Predictions of a model fitted to DFT.

ML-r2SCAN+rVV10 run on Na2GeAs2 in Ibam finished: vibrational free energy at 100 K = 20.5 meV/atom
ML-r²SCAN run on Eu2Zr3SeOF14 in Cm finished: vibrational free energy at 100 K = 44.7 meV/atom
ML-r²SCAN run on Hf3Pd4Zn4 in Immm finished: vibrational free energy at 100 K = 18.5 meV/atom
ML-r²SCAN run on Ba3Ga2SiGe2B4O18 in P1 finished: vibrational free energy at 100 K = 88.2 meV/atom
ML-r²SCAN run on SnAs2O6 in I222 finished: vibrational free energy at 100 K = 69.5 meV/atom
ML-r2SCAN+rVV10 run on Sc2Se5 in I4/m finished: vibrational free energy at 100 K = 23.1 meV/atom
ML-r2SCAN+rVV10 run on CaNaO2 in Pm finished: vibrational free energy at 100 K = 52.2 meV/atom
ML-r²SCAN run on AgPd2Ac3 in P-3m1 finished: vibrational free energy at 100 K = -0.3 meV/atom
ML-r2SCAN+rVV10 run on AgGaPo2 in P-4m2 finished: vibrational free energy at 100 K = 5.3 meV/atom
ML-r2SCAN+rVV10 run on Mg2SiTeSe6 in Immm finished: vibrational free energy at 100 K = 25.5 meV/atom
ML-r²SCAN run on H2CdSiSe2S2 in C2 finished: vibrational free energy at 100 K = 79.5 meV/atom
ML-r2SCAN+rVV10 run on CsNaCl2 in C2/c finished: vibrational free energy at 100 K = 13.4 meV/atom